A fitted model's guesses for known or invented materials (not simulated directly)

Task: estimate the ML-r²SCAN+rVV10 result for the Si2N2O(010)/Bi(0001) interface (remark: this method failed a lab check).
Answer: work of interfacial separation per unit area 0.47 J/m^2

Task: estimate the ML-r²SCAN result for Dy4K3Cl3O12 (space group P-4, tetragonal).
Answer: ε(0) 11.3

Task: estimate the ML-r²SCAN result for a neutral La vacancy (V(La)) in In2Rh2La5 (space group Cmce, orthorhombic) (lanthanum chemical potential at its upper limit).
Answer: formation enthalpy 1.87 eV

Q: What does ML-r²SCAN give for Ti on ZnTe(001)?
A: The interface energy per unit area is 0.05 J/m^2.

Q: What does ML-r²SCAN+rVV10 give for Sn3MnO4 (space group Cmmm, orthorhombic)?
A: The shear modulus is 26.6 GPa.

Task: estimate the ML-r²SCAN+rVV10 with HSE06 band edges result for the Mg2SiO4(100)/In(101) interface.
Answer: n-type Schottky barrier height 2.96 eV

Task: estimate the ML-r²SCAN result for Au and Cu on each other's sites in In2CuAuS4 (space group I-4, tetragonal) (charge: 0).
Answer: site-exchange energy for two neighboring atoms 0.09 eV

Task: estimate the ML-r²SCANh result for CdCa3Te4O16 (space group P2, monoclinic).
Answer: high-frequency dielectric constant 3.34

Q: What does ML-r²SCAN+rVV10 give for amorphous Si70Y19B11 oxide (remark: a learned potential made the glass)?
A: The formation energy relative to the pure elements is -3.08 eV per atom.

Q: What does ML-r²SCAN+rVV10 give for a neutral S vacancy (V(S)) in BeMg3S4 (space group P-43m, cubic) (sulfur chemical potential at its upper limit)?
A: The formation enthalpy is 4.79 eV.

Q: What does ML-HSE06 give for Zr6H17Cl2N3O5Pt (space group P-1, triclinic)?
A: The predicted bandgap is 2.13 eV.

Task: estimate the ML-r²SCAN result for RbO2 (space group Pnma, orthorhombic).
Answer: predicted bandgap 0.59 eV

Q: What does ML-HSE06 give for ZrF2·2H2O (space group Pna21)?
A: The predicted bandgap is 5.87 eV.

Q: What does ML-r²SCAN give for ordered Ba0.5Sr0.5PtAs (space group P-3m1, trigonal)?
A: The shear modulus is 32.9 GPa.

Q: What does ML-r²SCAN+rVV10 with HSE06 band edges give for WSe2(0001) with a CaF2(110) overlayer?
A: The valence band offset ΔE_v (positive if lower in WSe2) is -3.87 eV.

Q: What does ML-r²SCAN give for InMg5 (space group R32, rhombohedral)?
A: The shear modulus is 20.3 GPa.

Task: estimate the ML-r²SCAN result for In in Ti at 500 K.
Answer: free energy of solute segregation to grain boundaries -0.24 eV

Task: estimate the ML-r²SCAN with HSE06 band edges result for Ti3SiC2 on Si(001) (remark: this method failed a lab check).
Answer: n-type Schottky barrier height 0.39 eV

Q: What does ML-r²SCAN give for Pt2RhRuMg6 (space group R3, rhombohedral)?
A: The shear modulus is 45.0 GPa.

Q: What does ML-r²SCAN+rVV10 give for Cu2As4S3Cl2 (2L) (remark: this method failed a lab check)?
A: The separation work is 0.351 J/m^2.

Task: estimate the ML-HSE06+SOC result for the interface of CdTe with Hg0.5Zn0.0625Mg0.4375Te on a (001) CdTe substrate (remark: this method failed a lab check).
Answer: conduction band offset ΔE_c (positive if lower in CdTe) -0.19 eV

Q: What does ML-r²SCAN give for TaNMo6 (space group Pmm2)?
A: The predicted bandgap is 0.00 eV.

Q: What does ML-r²SCAN give for Zn and In on each other's sites in InZnY2 (space group P4/mmm, tetragonal) (charge: 0)?
A: The site-exchange energy for two neighboring atoms is 0.28 eV.

Q: What does ML-HSE06+SOC give for the interface of Ga0.5625In0.4375As with AlP0.875As0.125 on a (001) InAs substrate (remark: this method failed a lab check)?
A: The conduction band offset ΔE_c (positive if lower in In0.4375Ga0.5625As) is 0.41 eV.

Task: estimate the ML-r²SCAN result for amorphous Na66Ti28Sc6 oxide (remark: a learned potential made the glass).
Answer: ε(0) 11.2

Q: What does ML-r²SCAN give for Rh2MgCaO5 (space group P2/m, monoclinic)?
A: The formation energy is -1.90 eV per atom.

Q: What does ML-r²SCAN give for Ta2HfC3 (space group C2/m, monoclinic)?
A: The incompressibility is 311 GPa.

Q: What does ML-r²SCAN+rVV10 give for Cu2S3 (space group P2/m, monoclinic)?
A: The predicted bandgap is 0.00 eV.

Task: estimate the ML-r²SCAN+rVV10 with HSE06 band edges result for the NaTaO3(010)/RuAl(110) interface.
Answer: n-type Schottky barrier height 0.36 eV

Q: What does ML-r²SCAN with HSE06 band edges give for TiNi2Ga on GaN(0001) (remark: this method failed a lab check)?
A: The n-type Schottky barrier height is 0.75 eV.

Task: estimate the ML-r²SCAN+rVV10 result for the ZnWO4(010)/Ce(001) interface (remark: this method failed a lab check).
Answer: work of interfacial separation per unit area 2.10 J/m^2

Task: estimate the ML-r²SCAN+rVV10 result for Ni3Sn4(001) grown on PrOBr(001) (remark: this method failed a lab check).
Answer: interface separation energy 0.30 J/m^2